Neural-network predictions for materials that may not exist

With ML-r2SCAN, we obtain for Li₄B₉S₉ (P-1) a longitudinal sound speed of 4.74 km/s.
With ML-r2SCAN, we obtain for SrCuO2 (C2/m) a longitudinal sound speed of 5.11 km/s.
With ML-r2SCAN, we obtain for Sr₂Au₂Sc (Immm) a longitudinal sound speed of 3.14 km/s.
With ML-r2SCAN, we obtain for Dy₃CuGeS₇ (P6₃) a longitudinal sound speed of 4.46 km/s.
With ML-r2SCAN, we obtain for CrAu₄Zn₃ (R-3m) a longitudinal sound speed of 3.40 km/s.
Calculations on Sr₂₄Ca₃BMo₄ (I-4m2) with ML-r2SCAN yield a longitudinal sound speed of 3.04 km/s.
Calculations on Zr2AlSn (P21/m) with ML-r2SCAN yield a longitudinal sound speed of 5.40 km/s.
With ML-r2SCAN, we obtain for Cr₂Pd₈As (P-1) a longitudinal sound speed of 4.60 km/s.
Calculations on K₃P₃O₆(BO₃)₂ (P31m) with ML-r2SCAN yield a longitudinal sound speed of 5.65 km/s.
With ML-r2SCAN, we obtain for Hf₂PIrSe₄S₅ (P3) a longitudinal sound speed of 2.81 km/s.
Calculations on FeAs₃O₁₁ (C2/c) with ML-r2SCAN+U yield a longitudinal sound speed of 3.74 km/s.
Calculations on FeB₁₂Ru₉Au₂ (P-1) with ML-r2SCAN yield a longitudinal sound speed of 6.51 km/s.
Calculations on Ba2Al9O13F5 (P-1) with ML-r2SCAN yield a longitudinal sound speed of 7.43 km/s.
Calculations on LiRhGeS₄ (Imma) with ML-r2SCAN yield a longitudinal sound speed of 5.66 km/s.
Calculations on PdClH₆ (P-1) with ML-r2SCAN+U yield a longitudinal sound speed of 3.04 km/s.
With ML-r2SCAN, we obtain for Hf₄Sc₃CoIr₄ (P4/nmm) a longitudinal sound speed of 4.39 km/s.
Calculations on Y₁₀Ti₃Bi₃ (P-62m) with ML-r2SCAN yield a longitudinal sound speed of 4.13 km/s.
With ML-r2SCAN, we obtain for Y₄RhTa₃ (Pmm2) a longitudinal sound speed of 3.86 km/s.
Calculations on Ni2OPt (P4/mmm) with ML-r2SCAN yield a longitudinal sound speed of 4.78 km/s.
Calculations on CoPtSn (Pnma) with ML-r2SCAN yield a longitudinal sound speed of 4.09 km/s.
Calculations on NbNi₃Sc₂ (P4/mmm) with ML-r2SCAN yield a longitudinal sound speed of 5.51 km/s.
Calculations on Zn₅Sn₃Te (P6₃/mcm) with ML-r2SCAN yield a longitudinal sound speed of 3.35 km/s.
Calculations on Ru₂HfSi (P4/mmm) with ML-r2SCAN yield a longitudinal sound speed of 5.76 km/s.
Calculations on Ti₂CoIr₂PdCu₂ (P-4m2) with ML-r2SCAN yield a longitudinal sound speed of 5.14 km/s.